Rough figures, taken from calculations and perturbed at random

approximate hybrid DFT (HSE06) gives the magnesium-phosphorus pair (MgSi–PC) in 4H-SiC an E_bind (EF at midgap, isolated defects minus complex) of 1.01 eV.
approximate hybrid DFT (HSE06) predicts that the carbon-titanium pair (CO–TiZr) in m-ZrO2 (remark: some electrons of C_O–Ti_Zr(-3) may be the host's own) has an E_bind (EF at the CBM, isolated defects minus complex) of -0.97 eV.
approximate hybrid DFT (HSE06) gives the tin-nitrogen pair (Sn_Hf–N_i) in m-HfO2 (remark: N_i can rearrange into a lower defect) an E_bind ((Sn_Hf–N_i)³⁺ from Sn_Hf⁰ + N_i³⁺, isolated defects minus complex) of 0.45 eV.
approximate hybrid DFT (HSE06) predicts that the hafnium-hafnium pair (HfAl–HfAl) in α-Al2O3 has an E_bind ((Hf_Al–Hf_Al)²⁺ from Hf_Al¹⁺ + Hf_Al¹⁺, isolated defects minus complex) of -0.37 eV.
approximate hybrid DFT (HSE06) gives the fluorine-vacancy pair (FO–VMg) in MgO an E_bind ((F_O–V_Mg)¹⁻ from F_O¹⁺ + V_Mg²⁻, isolated defects minus complex) of 1.44 eV.
approximate hybrid DFT (HSE06) gives Zr on Y's site next to Zr on Y's site in cubic Y2O3 in Ia-3 an E_bind ((Zr_Y–Zr_Y)²⁺ from Zr_Y¹⁺ + Zr_Y¹⁺, isolated defects minus complex) of -0.41 eV.
approximate hybrid DFT (HSE06) predicts that the oxygen-tantalum pair (OS–TaMo) in 2H-MoS2 in P63/mmc has an E_bind (EF at the VBM, isolated defects minus complex) of 0.64 eV.
approximate hybrid DFT (HSE06) gives the strontium-hydrogen pair (Sr_Hf–H_i) in HfZrO4 in Pc (an ordered alloy) an E_bind (EF at the CBM, isolated defects minus complex) of 0.52 eV.
approximate hybrid DFT (HSE06) predicts that Ga on Si's site next to interstitial K in α-quartz SiO2 in P3221 has an E_bind (EF at the VBM, isolated defects minus complex) of 0.71 eV.
approximate hybrid DFT (HSE06) gives the aluminum-gallium pair (AlSi–GaSi) in Si an E_bind (neutral defects, isolated defects minus complex) of 1.09 eV.
approximate hybrid DFT (HSE06) predicts that As on Si's site next to Ga on Si's site in zinc-blende SiGe in F-43m (an ordered alloy) (remark: As_Si–Ga_Si(0) can rearrange into a lower defect) has an E_bind (neutral defects, isolated defects minus complex) of 0.98 eV.
approximate hybrid DFT (HSE06) gives the lithium-lithium pair (Li_Ga–Li_i) in β-Ga2O3 in C2/m an E_bind ((Li_Ga–Li_i)⁰ from Li_Ga¹⁻ + Li_i¹⁺, isolated defects minus complex) of 1.17 eV.
approximate hybrid DFT (HSE06) gives the aluminum-fluorine pair (AlTi–FO) in tetragonal SrTiO3 (remark: sensitive to the host's soft mode; the perfect host can distort, which the reference lacks) an E_bind ((Al_Ti–F_O)⁰ from Al_Ti¹⁻ + F_O¹⁺, isolated defects minus complex) of 0.22 eV.
approximate hybrid DFT (HSE06) gives Sn on Ga's site next to a vacancy of N in wurtzite GaN in P63mc an E_bind ((Sn_Ga–V_N)²⁺ from Sn_Ga¹⁺ + V_N¹⁺, isolated defects minus complex) of 0.66 eV.
approximate hybrid DFT (HSE06) predicts that the copper-zinc pair (CuGa–ZnGa) in GaAs has an E_bind ((Cu_Ga–Zn_Ga)²⁻ from Cu_Ga¹⁻ + Zn_Ga¹⁻, isolated defects minus complex) of -0.04 eV.
approximate hybrid DFT (HSE06) gives the sulfur-zinc pair (SP–ZnIn) in InP an E_bind (EF at the CBM, isolated defects minus complex) of 0.33 eV.
approximate hybrid DFT (HSE06) gives the yttrium-vacancy pair (YTi–VO) in anatase TiO2 in I41/amd an E_bind ((Y_Ti–V_O)²⁺ from Y_Ti⁰ + V_O²⁺, isolated defects minus complex) of 0.18 eV.
approximate hybrid DFT (HSE06) gives the vacancy-hydrogen pair (V_O–H_i) in rhombohedral LaAlO3 an E_bind ((V_O–H_i)³⁺ from V_O²⁺ + H_i¹⁺, isolated defects minus complex) of -0.13 eV.
approximate hybrid DFT (HSE06) predicts that the vacancy-hydrogen pair (V_Sn–H_i) in tetragonal SnO has an E_bind ((V_Sn–H_i)¹⁻ from V_Sn²⁻ + H_i¹⁺, isolated defects minus complex) of 1.89 eV.
approximate hybrid DFT (HSE06) predicts that the nitrogen-vacancy pair (NO–VO) in hafnon (HfSiO4) (remark: the host may rearrange around N_O–v_O(+7); N_O–v_O(+7) may not be converged; N_O(+5) may not be converged; the host may rearrange around N_O(+5)) has an E_bind (EF at the VBM, isolated defects minus complex) of -1.76 eV.
approximate hybrid DFT (HSE06) gives the magnesium-tin pair (MgIn–SnIn) in bixbyite In2O3 an E_bind (neutral defects, isolated defects minus complex) of 2.93 eV.
approximate hybrid DFT (HSE06) predicts that Ge on Al's site next to Zr on Al's site in wurtzite AlN in P63mc has an E_bind (neutral defects, isolated defects minus complex) of 1.81 eV.
approximate hybrid DFT (HSE06) gives interstitial H next to interstitial H in wurtzite BeO in P63mc an E_bind (neutral defects, isolated defects minus complex) of 4.03 eV.
approximate hybrid DFT (HSE06) predicts that the sodium-fluorine pair (Na_Ca–F_i) in alpha-CaF2 has an E_bind (neutral defects, isolated defects minus complex) of 0.31 eV.
approximate hybrid DFT (HSE06) predicts that the aluminum-nitrogen pair (AlZn–NSe) in ZnSe has an E_bind (neutral defects, isolated defects minus complex) of 3.25 eV.
approximate hybrid DFT (HSE06) predicts that the boron-fluorine pair (BSi–FO) in Si2N2O in Cmc21 has an E_bind (EF at midgap, isolated defects minus complex) of 2.63 eV.
approximate hybrid DFT (HSE06) gives Mg on Si's site next to O on N's site in β-Si3N4 in P63/m (remark: the host may rearrange around Mg_Si–O_N(-3); the host may rearrange around O_N(-1)) an E_bind ((Mg_Si–O_N)³⁻ from Mg_Si²⁻ + O_N¹⁻, isolated defects minus complex) of -0.6 eV.
approximate hybrid DFT (HSE06) gives the nitrogen-silicon pair (NO–SiSc) in cubic Sc2O3 an E_bind ((N_O–Si_Sc)⁰ from N_O¹⁻ + Si_Sc¹⁺, isolated defects minus complex) of 1.16 eV.